melt-quenched amorphous Al₂O₃-SiO₂-MgO (molar ratio 42.9:44.3:12.9) by ML-r²SCAN with HSE06's shift (remark: a learned potential made the glass; this method failed a lab check) -> estimated E_Tauc 5.87 eV
melt-quenched amorphous HfO₂-ZrO₂-Nb₂O₅-Y₂O₃ (molar ratio 41.2:37.6:11.5:9.7) by ML-r²SCAN with HSE06's shift (remark: a learned potential made the glass; this method failed a lab check) -> estimated E_Tauc 4.50 eV